To the reader: each result here is what a machine-learned model estimates the named functional would give, not a calculation or measurement. Some random noise has been added.

Within ML-estimated HSE06, the E$_{b}$ (positive if bound) for neutral defects for interstitial H next to interstitial W in diamond cubic Si (Fd-3m) comes to 1.24 eV.
Evaluating the vacancy-dopant cluster binding energy (amount by which the neutral cluster lies below all its isolated neutral parts) for the dopant-decorated vacancy Sn2Si2V in diamond-cubic Ge (Fd-3m) with ML-estimated HSE06 gives 1.44 eV.
Q: What is the ML-estimated HSE06 stepwise interstitial binding energy for the B interstitial trapped by a dopant-vacancy complex of composition Se4V in diamond cubic Si (remark: all defects neutral)? A: 2.5 eV.
For a defect pair of vanadium in an interstitial position and Mn in an interstitial position in zinc-blende Si0.5Ge0.5 (alloy in an ordered configuration), ML-estimated HSE06 gives the pair binding energy for neutral defects (energy released on pairing) as 1.2 eV.
ML-estimated HSE06 binding energy (positive if they attract) (between neutral defects) for As on Ge's site next to H on Si's site in zinc-blende SiGe (F-43m, an ordered alloy): 2.0 eV.
Note that the ML-estimated HSE06 trap binding energy (last interstitial only, all species neutral, positive if trapped) for the complex formed when the Zn_i defect joins the SnV cluster in germanium (Ge) is 4.1 eV.
